Crystal  Space group  Case  Method  Remark  E(−1/0) - E_VBM [eV]
ZnBeTe2  Pmn21  Zn on Te's site  ML-HSE06  further charges may be stable  1.30
Cu2MgGeSe4  I-4  Se vacancy defect  ML-DD-RSH-CAM  further charges may be stable  1.71
Sr5GeP2  P21/c  Li on Sr's site  ML-HSE06  further charges may be stable  0.12
ZnBeGe2N4  I-4  Zn-site Li  ML-r2SCAN with HSE06 band edges  further charges may be stable  0.57